Compound & Space group & System & Functional & Remark & Result \\
\hline
monoclinic CsSeS & C2/c, no. 15 & temperature: 300 & ML-r2SCAN+rVV10 & - & mean lattice thermal conductivity with one isotope of each element at 300 K by the Boltzmann equation in r2SCAN 0.50 W/(m K) \\
Ni3Mo on amorphous ZrO2 & - & - & ML-r2SCAN meta-GGA & a learned potential made the glass; this method failed a lab check & effective work function 4.35 eV \\